Learned estimates of DFT results for possibly hypothetical materials.

- amorphous Zn68Al19Ag13 oxide: ML-r2SCAN+rVV10 (remark: a learned potential made the glass) energy of formation ΔE_f -1.81 eV/atom
- Ag₂TiCl₈ (space group C2/m): ML-DFT (r2SCAN) incompressibility 12.8 GPa
- glassy Si₁₇.₁Al₁₆.₄Ta₂.₁O₆₄.₃: ML-DFT (r2SCAN) (remark: a learned potential made the glass) per-atom formation energy -2.99 eV/atom
- Pd₃Te₂ (010)/PtIn₂ (111) interface: ML-r2SCAN+rVV10 (remark: this method failed a lab check) work of interfacial separation 1.72 J/m²
- bcc W (110)/InGaAs₂ (100) [zincblende (110)]: ML-r2SCAN+rVV10 with HSE06 band edges (remark: this method failed a lab check) electron Schottky barrier -0.26 eV
- C19H15ClO4 (space group P-1): ML-r2SCAN+rVV10 predicted E_gap 2.70 eV
- SrCuZnAl₃ (space group P-6m2): ML-DFT (r2SCAN) ρ(300 K) 13.3 μΩ cm
- TiPb₂O₆ (space group P2₁/m): ML-DFT (r2SCAN) G 54 GPa
- CoTa/a-HfSiO₄ stack: ML-DFT (r2SCAN) (remark: a learned potential made the glass; this method failed a lab check) metal gate effective work function 4.19 eV
- Ca₂PbZr₃O₉ (space group Pnma): ML-DD-r2SCANH predicted E_gap 5.17 eV
- Zn₃Rh/a-ZrO₂ stack: ML-DFT (r2SCAN) (remark: a learned potential made the glass) work of separation with slabs frozen at the interface geometry 1.09 J/m²
- LaSiAsP₂ (space group Pna2₁), P vacancy defect, growth conditions most conducive to defect formation: ML-r2SCAN with HSE06 band edges (remark: further charges may be stable) formation energy (E_F = E_g/2) 1.66 eV